BSiLaGeOx glass (B:Si:La:Ge = 42:29:23:6); ML-r2SCAN+rVV10 (remark: a learned potential made the glass); average cation coordination number: 4.4
amorphous La86Ni14 oxide; ML-r2SCAN+rVV10 (remark: a learned potential made the glass); average cation coordination number: 6.1
amorphous B51Si39Ca6Al4 oxide; ML-r2SCAN+rVV10 (remark: a learned potential made the glass); average cation coordination number: 3.6
BAlMgOx glass (B:Al:Mg = 53:38:9); ML-r2SCAN+rVV10 (remark: a learned potential made the glass); average cation coordination number: 3.8
Si-Y-Al-O-N glass (cation ratio Si:Y:Al = 68:20:12, N/(N+O) = 0.5); ML-r2SCAN+rVV10 (remark: a learned potential made the glass); average cation coordination number: 4.5
ZnAlInOx glass (Zn:Al:In = 44:30:26); ML-r2SCAN+rVV10 (remark: a learned potential made the glass); average cation coordination number: 4.6
HfGeTaZrOx glass (Hf:Ge:Ta:Zr = 73:12:11:4); ML-r2SCAN+rVV10 (remark: a learned potential made the glass); average cation coordination number: 6.1
TaTeOx glass (Ta:Te = 61:39); ML-r2SCAN+rVV10 (remark: a learned potential made the glass); average cation coordination number: 5.0